Estimates, from a fitted model

For each compound: ML-estimated fundamental gap [eV]; ML-estimated incompressibility [GPa]; ML-estimated volume per atom [Å³]; ML-estimated melting point T_m [kelvins]; ML-estimated hardness H [GPa]
Bi3.27La0.73Ti3O12 is 3.6, 110, 12.9, 1468, 5.3
KCl2 is 3.4, 13.5, 30, 517, 0.339
Fe3As1.92In0.08S6 [Pbam, No. 55] is 0.78, 36.0, 19.5, 1042, 1.64
Cs2CdSnTe4 is 1.4, 14.4, 40, 989, 0.96
Ba2S2SnTe2 is 1.5, 29.1, 33, 1297, 1.62
Cs3FeInP4Sn is 0.9, 28.1, 31, 1085, 2.90
SrCdSi0.8Ge0.2S4 is 3.5, 44.8, 24, 1329, 2.68
RuSe1.8S0.2 is 0.9, 156, 17.2, 1677, 11.6